Surrogate-model predictions

Compound & Space group & System & Theory & Result \\
\hline
polar orthorhombic HfO2 & - & interstitial Pd in charge state +1 & ML-predicted r2SCAN & migration energy 1.7 eV \\
In2O3 & Ia-3 & Fe interstitial with charge +4, bixbyite & surrogate r2SCAN & energy barrier for diffusion (excluding formation) 1.26 eV \\
ZnSe & - & interstitial Pd atom with charge +2, zinc-blende & ML-predicted HSE06 & activation energy for migration 0.57 eV \\
Sc2O3 & - & Cu_Sc + V_Sc complex with charge -4, bixbyite & estimated r2SCAN & migration barrier 2.13 eV \\
ZrO2 & P21/c & interstitial rhenium diffusion, monoclinic, charge 0 & ML-predicted r2SCAN & migration energy 2.73 eV \\
SiO2 & - & Fe atom at an interstitial site, q = +3, α-quartz & surrogate HSE06 & migration enthalpy 0.24 eV \\
AlN & - & diffusing Sc interstitials carrying total charge +3, wurtzite & surrogate r2SCAN & kinetic barrier to long-range diffusion 1.73 eV \\
zinc-blende GaP & - & C_Ga with a neighbouring V_Ga carrying total charge -2 & ML-estimated r2SCAN & energy barrier for diffusion (excluding formation) 2.67 eV \\
SiC & F-43m & F_C–V_C complex carrying total charge -1, 3C & estimated HSE06 & rate-limiting migration barrier 4.06 eV \\
rhombohedral LiTaO3 & - & In atom at an interstitial site, q = +1 & estimated HSE06 & diffusion barrier 1.27 eV \\
Ge & Fd-3m & Ta on interstitial sites [+1], diamond-cubic & ML-HSE06 & hopping barrier for long-range diffusion 1.6 eV \\
Si2N2O & Cmc21 & P migration by the interstitial mechanism, orthorhombic, charge +5 & ML-estimated r2SCAN & migration barrier 2.03 eV \\
Si3N4 & - & +2 state of the Zn interstitial, β-phase & ML-r2SCAN & activation energy for migration 0.04 eV \\
TiSi2 & - & Al(Si) diffusing via V(Si), C54 & ML-predicted r2SCAN & migration barrier 1.1 eV \\
Ga2O3 & - & vacancy-mediated Cd_Ga (V_Ga partner) in the -4 charge state, β-phase & ML-estimated HSE06 & rate-limiting migration barrier 2.03 eV \\
BeO & - & Se substituting O and migrating via a O vacancy, q = 0, wurtzite & ML-predicted r2SCAN & migration energy 4.98 eV \\